Estimates for ideal, clean interfaces

Calculations on TiAl3(112) on top of CuBr(110) with ML-predicted r²SCAN+rVV10 (remark: this method failed a lab check: work of separation) yield a separation work of 1.3 J/m^2.
With ML-predicted r²SCAN+rVV10, we obtain for Al(001) bonded to LiYF4(112) (scheelite type) (remark: this method failed a lab check: a work of adhesion's change between two substrates) an ideal work of separation (W_sep) of 0.3 J/m^2.
Calculations on P21/c Pd7Se2(001) on P-4m2 AlInP2(100) [zincblende (110)] with ML-predicted r²SCAN+rVV10 (remark: this method failed a lab check: work of separation) yield a separation work of 2.1 J/m^2.
Calculations on I4/mmm NbPd3(101) on Fd-3m MgRh2O4(110) with ML-predicted r²SCAN+rVV10 (remark: this method failed a lab check: work of separation) yield a separation work of 4.7 J/m^2.
With ML-predicted r²SCAN+rVV10, we obtain for P63/mmc Re(10-11) on Fm-3m K2Te(111) (remark: this method failed a lab check: work of separation) a separation work of 0.9 J/m^2.
With ML-predicted r²SCAN+rVV10, we obtain for Pt2Ge3(100) on top of Mo2N(100) a separation work of 3 J/m^2.
With ML-predicted r²SCAN+rVV10, we obtain for Fm-3m Al(111) on Fdd2 Y3Ge5(010) a separation work of 1.5 J/m^2.
Calculations on LaSn3(100) on top of BaNb4O6(001) with ML-predicted r²SCAN+rVV10 yield a separation work of 1.3 J/m^2.